# Neural-network predictions for known or invented materials

ML-r²SCAN+rVV10 predicts that the Ar(111) [Fm-3m]/ZrO2(100) [Pca21] interface (remark: this method failed a lab check) has a work of separation of 0.18 J m⁻². ML-r²SCAN+rVV10 predicts that C2/m CuAl(10-1) on C2/m SrBi2O4(100), fit 2 (remark: this method failed a lab check) has a work of separation of 0.92 J m⁻². ML-r²SCAN+rVV10 gives the InAs(110) [F-43m]/SnO2(100) [P42/mnm] interface (remark: this method failed a lab check) a work of separation of 0.84 J m⁻². ML-r²SCAN+rVV10 predicts that the Ca3BiN(100) [Pm-3m]/BaS(100) [Fm-3m] interface (remark: this method failed a lab check) has a work of separation of 0.75 J m⁻².